Task: estimate the ML-r²SCAN result for ZrRh2B2 (space group P21/m, monoclinic).
Answer: imaginary permittivity ε″ at 633 nm 21.8